# ML estimates for known or invented materials (not first-principles results)

Compound & Space group & Case & Theory & Remark & Result \\
\hline
MgPt on amorphous HfO2 & - & - & ML-DFT-r2SCAN & a learned potential made the glass; this method failed a lab check & EWF 3.78 eV \\
monoclinic Rb(NH$_{3}$)$_{2}$Cl & C2/c & - & ML-DFT-HSE06 & - & predicted band gap 5.86 eV \\
interface of Al$_{0.4375}$In$_{0.5625}$As with In$_{0.6875}$Ga$_{0.3125}$As$_{0.3125}$P$_{0.6875}$, coherently strained to (110)-oriented InP & - & - & ML-HSE06 with spin–orbit coupling & this method failed a lab check & valence-band offset (In$_{0.5625}$Al$_{0.4375}$As minus In$_{0.6875}$Ga$_{0.3125}$As$_{0.3125}$P$_{0.6875}$) 0.03 eV \\
tetragonal NaSbN$_{2}$ & I$\bar{4}$2d & (101) surface plane & an ML model of the study of adsorption in HSE06 (starting from r²SCAN+rVV10's structures) & - & CO adsorption energy (HSE06) -1.72 eV \\